Predictions of a model fitted to DFT for materials that may not exist.

| Compound | Symmetry | Theory | Birefringence at 589 nm |
|---|---|---|---|
| rhombohedral MnV₃Zr₂(PO₄)₆ | R3 | ML-r2SCAN+U shifted to the HSE06 gap | 0.10 |
| tetragonal Ag₂CaI₄ | I4̄ | ML-r2SCAN shifted to the HSE06 gap + SOC | 0.018 |
| monoclinic CaMgAg₂F₆ | C2/m | ML-r2SCAN shifted to the HSE06 gap | 0.010 |
| orthorhombic Ba₃FeTaO₇ | Amm2 | ML-r2SCAN+U shifted to the HSE06 gap | 0.03 |
| cubic Rb₂KAlCl₆ | Fm3̄m | ML-r2SCAN+rVV10 shifted to the HSE06 gap | 0.0019 |
| Pb4GaNb3O13 | R3m | ML-r2SCAN shifted to the HSE06 gap | 0.05 |
| monoclinic N₂₀H₁₉Br | Pc | ML-r2SCAN+rVV10 shifted to the HSE06 gap | 0.12 |
| Sr10Cu2RuSeF20 | Cmm2 | ML-r2SCAN shifted to the HSE06 gap | 0.13 |